These notes report only estimates from a machine-learned model of what the named methods would give, not calculations or measurements. Some random noise has been added.

For the segregation energy (best interface site versus semiconductor bulk, negative values favour pile-up) for Se on the Si sublattice at the interface of Si(001) with an overlayer of VN (remark: an idealized interface), the surrogate r2SCAN value is -2.9 eV.
In surrogate r2SCAN, the best-site segregation energy (interface minus semiconductor interior) associated with one Ni atom in an interstitial position at the buried interface of Rh2Si-covered Si(111) (remark: an idealized interface) is about -2.25 eV.
Entry for one N atom in place of a host Ge atom at the interface between V3Pt and Ge(110) (remark: an idealized interface): surrogate r2SCAN minimum segregation energy (interface minus semiconductor interior, at the most favourable site) = -2.7 eV.
With the surrogate r2SCAN functional, the best-site segregation energy for the Sn_Ge substitutional defect at the interface between CaGe (CrB type) and Ge(110) (remark: an idealized interface) works out to -0.12 eV.
[surrogate r2SCAN] The best-site segregation energy (interface minus semiconductor interior) for a single Mg atom replacing Si at the Pt3Si/SiGe(001) interface (remark: an idealized interface) is -1.8 eV.
System: Al substituting for Ge at an interface site in the Tl (hcp)/Ge(111) stack (remark: an idealized interface); functional: surrogate r2SCAN; segregation energy per dopant atom: about -0.4 eV.
Based on surrogate r2SCAN, the dopant segregation energy (positive if the dopant prefers the semiconductor interior to every interface site) for the Ag interstitial at the interface of amorphous Zr0.9Y0.1O1.95 on Si(001) (remark: an idealized interface; a learned potential made the glass) is estimated at -0.9 eV.
For the minimum segregation energy (interface minus semiconductor interior, at the most favourable site) for one Te atom in place of a host Si atom at the interface that Si(111) forms with TiOs (relaxed from COD 1537945) (remark: an idealized interface), the surrogate r2SCAN value is -1.7 eV.
For a system consisting of Hf2Cu on Ge(001) with one Pt atom in an interstitial position at the interface (remark: an idealized interface), the surrogate r2SCAN energy of segregation (dopant at the optimal interface site minus dopant in the semiconductor) is about -1.3 eV.
The surrogate r2SCAN data give the segregation energy (best interface site versus semiconductor bulk, negative values favour pile-up) for an interstitial Na atom in the interfacial region of Ta2Si (CuAl2 type)/Si(001) (remark: an idealized interface) as about -0.70 eV.
